Ti-terminated pentatitanium trisilicide (0001) with a titanium nitride (001) overlayer | ML-r2SCAN+rVV10 (remark: this method failed a lab check) | work of separation 2.02 J m⁻²
(013)-oriented Ba3Sr9Mn3Fe2O20 surface (#71), from the bulk band edges | ML-r2SCAN+U | ionisation energy 2.96 eV
LaY2Fe8RhS11 (F-43m) | ML-r2SCAN meta-GGA | bulk elastic modulus 74 GPa
Tl3Sc2US6 (#12), evaluated at temperature T = 300 K | ML-r2SCAN+rVV10 | isotopically pure κph 1.34 W m⁻¹ K⁻¹
Bi3AsS6 (P21/m) | ML-HSE06 hybrid DFT | electronic dielectric constant 10.7
titanium ditelluride/1L-MoSi2N4 contact | ML-r2SCAN+rVV10 | Wad (unrelaxed) 0.28 J m⁻²
(0001)-oriented Si8BC8P surface (#156), from the bulk band edges | ML-r2SCAN meta-GGA | ionisation energy 5.90 eV
Cd4Hg4Te3OsS7 (I-4) | ML-r2SCAN meta-GGA | r2SCAN high-frequency relative permittivity 10.0
ScNi2Ge (Pnma), (110) surface | an ML model of the study of adsorption in HSE06+D4 (starting from r2SCAN's structures) | energy of adsorption of CO from the D4-corrected HSE06 hybrid functional -2.26 eV
YbBiI6 (#146) | ML-r2SCAN+rVV10 | hole effective mass mh* 2.62 m_0
PbNi(TiO4)2 (#12) | ML-r2SCAN+U | formation energy -2.05 eV per atom
(10-1)-oriented BaAgScSe3 surface (#11), from the bulk band edges | ML-HSE06 hybrid DFT | ionisation energy 3.52 eV
DyRhZn (#1) | ML-r2SCAN meta-GGA | plasma frequency ωp 3.17 eV
amorphous arsenic-sulfur (19 at.% As and 81 at.% S) | ML-r2SCAN with HSE06's shift (remark: a learned potential made the glass; this method failed a lab check) | predicted Tauc bandgap Eg 2.27 eV
LuCo7N8 (#156) | ML-r2SCAN meta-GGA | predicted E_gap 0.00 eV
strontium molybdate (001) with an osmium(0001) overlayer | ML-r2SCAN+rVV10 with HSE06 band edges | n-SBH 1.17 eV
(011)-oriented Sr3Hf2B6O16 surface (#2) | ML-r2SCAN meta-GGA | E_surf 0.76 J m⁻²
Sn2CoAu6 (I4/mmm) | ML-r2SCAN meta-GGA | bulk elastic modulus 113 GPa
FeRh4CuAl2 (P4/mmm) | ML-r2SCAN meta-GGA | plasma frequency ωp 4.56 eV
V-terminated vanadium diboride (0001) with a gallium(010) overlayer | ML-r2SCAN+rVV10 (remark: this method failed a lab check) | work of separation 3.78 J m⁻²
Tb7FeBr12 (#148) | ML-r2SCAN+rVV10 | hole effective mass mh* 2.38 m_0
Bi(0001) on Bi2O3(010) (bismite structure) | ML-r2SCAN+rVV10 (remark: this method failed a lab check) | work of separation 0.30 J m⁻²
Hf3Cu2Al (#123) | ML-r2SCAN meta-GGA | bulk elastic modulus 130 GPa
Hf4Zr3In4Pt (#99) | ML-r2SCAN meta-GGA | bulk resistivity at room temperature 29.8 μΩ-cm